Formula & Theory & Result \\
\hline
cubic LaCd (100) deposited on orthorhombic TiSi (210) & ML-r2SCAN+rVV10 & ΔΦ (LaCd relative to TiSi) -1.52 eV \\
cubic ScPt$_3$ (100) deposited on fcc Co (111) & ML-r2SCAN+rVV10 & ΔΦ (ScPt$_3$ relative to Co) 0.04 eV \\
bcc Na (110) deposited on tetragonal W$_2$B (001) & ML-r2SCAN+rVV10 & ΔΦ (Na relative to W$_2$B) -2.34 eV \\
cubic YP (100) deposited on bcc W (110) & ML-r2SCAN+rVV10 & ΔΦ (YP relative to W) -0.95 eV \\
hexagonal Ti$_5$Si$_3$ (10$\bar{1}$0) deposited on orthorhombic LaRh (010) & ML-r2SCAN+rVV10 & ΔΦ (Ti$_5$Si$_3$ relative to LaRh) 1.10 eV \\
fcc Cu (111) deposited on orthorhombic SrRuO$_3$ (010) & ML-r2SCAN+rVV10 & ΔΦ (Cu relative to SrRuO$_3$) 0.18 eV \\
cubic CoGa (111) deposited on fcc Pd (100), fit 4 & ML-r2SCAN+rVV10 & ΔΦ (CoGa relative to Pd) -0.65 eV \\
Pm-3m LuPd(110) on P63/mmc AuSn(10-11) & ML-r2SCAN+rVV10 & ΔΦ (LuPd relative to AuSn) -1.06 eV \\
hexagonal Nb$_3$Se$_4$ (10$\bar{1}$0) deposited on orthorhombic RuB$_2$ (110) & ML-r2SCAN+rVV10 & ΔΦ (Nb$_3$Se$_4$ relative to RuB$_2$) -1.77 eV \\
oP$_{10}$-CrB$_4$ (101) deposited on cubic YH$_2$ (111) & ML-r2SCAN+rVV10 & ΔΦ (CrB$_4$ relative to YH$_2$) 2.45 eV \\
I4/mmm VNi3(112) on I41md TaP(001) & ML-r2SCAN+rVV10 & ΔΦ (VNi$_3$ relative to TaP) 0.60 eV \\
P63/mcm Hf5Ge3(10-10) on Fm-3m TiC(100) & ML-r2SCAN+rVV10 & ΔΦ (Hf$_5$Ge$_3$ relative to TiC) -0.79 eV \\
monoclinic Ta$_2$Se$_3$ (10$\bar{1}$) deposited on L21 Co$_2$FeAl (111) & ML-r2SCAN+rVV10 & ΔΦ (Ta$_2$Se$_3$ relative to Co$_2$FeAl) 0.53 eV \\
tetragonal NbTe$_4$ (100) deposited on bcc Ta (110), fit 3 & ML-r2SCAN+rVV10 & ΔΦ (NbTe$_4$ relative to Ta) -0.15 eV \\
tetragonal CoPt (101) deposited on hexagonal Nb$_2$AlC (0001) & ML-r2SCAN+rVV10 & ΔΦ (CoPt relative to Nb$_2$AlC) 0.31 eV \\
body-centered tetragonal In (110) deposited on tetragonal Ga (001) & ML-r2SCAN+rVV10 & ΔΦ (In relative to Ga) -0.24 eV \\
P4132 Mo3Al2C(100) on P63/mmc Pm(0001) & ML-r2SCAN+rVV10 & ΔΦ (Mo$_3$Al$_2$C relative to Pm) 0.92 eV \\
orthorhombic HfSi (210) deposited on bcc Nb (110), fit 2 & ML-r2SCAN+rVV10 & ΔΦ (HfSi relative to Nb) -0.51 eV \\
cubic TiN (100) deposited on HfGe$_2$ (001) (Pnma) & ML-r2SCAN+rVV10 & ΔΦ (TiN relative to HfGe$_2$) -1.47 eV \\
fcc Pb (100) deposited on marcasite-type CuSe$_2$ (010) & ML-r2SCAN+rVV10 & ΔΦ (Pb relative to CuSe$_2$) -1.46 eV \\
cubic ZrIr$_3$ (111) deposited on bcc Cr (110) & ML-r2SCAN+rVV10 & ΔΦ (ZrIr$_3$ relative to Cr) -0.02 eV \\
hexagonal Mo$_2$GaC (0001) deposited on cubic LaSb (100), fit 2 & ML-r2SCAN+rVV10 & ΔΦ (Mo$_2$GaC relative to LaSb) 0.86 eV \\
bcc Na (110) deposited on rock-salt InTe (100) & ML-r2SCAN+rVV10 & ΔΦ (Na relative to InTe) -1.57 eV \\
bcc Mo (100) deposited on L10 NbIr (101) & ML-r2SCAN+rVV10 & ΔΦ (Mo relative to NbIr) -0.45 eV \\